Estimates, from a fitted model

For each compound: ML-estimated characteristic Debye temperature [K]; ML-estimated enthalpy of formation [eV/at.]; ML-estimated atomic volume [Å³]
MnGa₃: 357 -0.17 15.69
Eu2MnZn2As2O2 (I4/mmm): 246 -1.62 17.78
Hf₀.₂Tb₀.₈Pd₂Al: 248 -0.92 17.63
Mn3Cu0.56Co0.44N0.88: 428 -0.26 11.76
ZnNi3C: 306 -0.12 10.49
Zr₄Cr₂O: 302 -0.86 17.04
Hf5Sn2Al: 255 -0.51 20.9
Al₂TeMo: 309 -0.31 18.26
Co₃I₄: 136 -0.26 28.7
LaF₁₃: 181 -1.25 16.12
HfAlCu₂: 313 -0.37 14.70
ZnW₃: 376 0.06 15.35
Nb₀.₉₄Mn₀.₀₆Ta: 260 -0.03 18.02
BaSb: 177 -1.13 41.2
HoPt₂Si₂: 246 -1.07 16.82
CuC₇N₄F₄: 238 -0.31 13.51